Surrogate-model predictions (not first-principles results).

an ML model of the study of a defect (r2SCAN, against HSE06's band edges, with one trapped carrier's self-interaction removed) run on orthorhombic Y₂Se₂S [Cmcm], O interstitial (Oᵢ) (remark: further charges may be stable) finished: ΔH_f of the defect at E_F = E_VBM + E_g/2 in its most favorable growth limit = 2.0 eV
ML-r²SCAN run on monoclinic BaIrO₃ [C2/c], Ba/Ir site exchange, charge: 0 finished: antisite pair formation energy (nearby sites) = 5.3 eV